| Compound | Space group | Theory | Remark | Result |
|---|---|---|---|---|
| W46Ta17B30P7 metallic glass | - | ML-DFT (r2SCAN) | a learned potential made the glass | density 15.26 g/cm^3 |
| Fe4MnLiGeB5 | Pmmm, orthorhombic | ML-DFT (r2SCAN) | - | formation energy -0.22 eV/atom |
| YCo2Si2 | P4/nmm | ML-DFT (r2SCAN) | - | electrical resistivity at 300 K 46 uOhm cm |
| Al2Ag5Sc4 | I-43m, cubic | ML-DFT (r2SCAN) | - | predicted Eg 0.00 eV |
| amorphous 46.9SiO2·38.9SrO·10.3Al2O3·4Ta2O5 | - | an ML model of a learned potential | - | density 3.66 g/cm^3 |
| a-Si20Sb10S70 | - | an ML model of a learned potential | - | density 2.23 g/cm^3 |
| InxAl1−xN (x = 0.1875)/GaN heterojunction grown on Al0.0625Ga0.9375N(0001) | - | ML-HSE06 + SOC | this method failed a lab check | conduction-band offset (second layer minus the first layer) -0.32 eV |
| Cd2NF | I41/amd, tetragonal | ML-DFT (r2SCAN) | - | mean κ_lat at 300 K with no phonon–isotope scattering (r2SCAN phonon BTE) 3.5 W m⁻¹ K⁻¹ |
| ordered Mg0.25Cd0.5Zn0.25Te | I-4, tetragonal | ML-HSE06+D3 | without LO-TO splitting | maximum zone-center phonon frequency (no LO-TO splitting) 262 cm-1 |
| crystalline Nb3Ta on amorphous HfO2 with 7 O/nm² between them | - | ML-DFT (r2SCAN) | a learned potential made the glass; this method failed a lab check | effective work function (EWF) 4.02 eV |
| Nb4As3Te2 | R3m, rhombohedral | ML-DFT (r2SCAN) | - | plasma frequency 2.28 eV |
| Ti4BN3(111) slab | Cmcm, orthorhombic | ML-r2SCAN+rVV10 | - | E_surf 2.14 J/m^2 |
| Na(110) on an AlN(0001)A substrate, lattice match 2 | - | ML-r2SCAN+rVV10 with HSE06 band edges | this method failed a lab check | barrier height ΦBn 2.38 eV |
| Sc4Ir2Pd | R-3m | ML-DFT (r2SCAN) | - | formation energy -0.95 eV/atom |
| Lu2Zr2O7 | C2/m | ML-DFT (r2SCAN) | without LO-TO splitting | maximum zone-center phonon frequency (no LO-TO splitting) 844 cm-1 |
| largely disordered W3La/a-HfSiO4 gate stack | - | ML-DFT (r2SCAN) | a learned potential made the glass | work per unit area to separate the interface without relaxation 2.71 J/m^2 |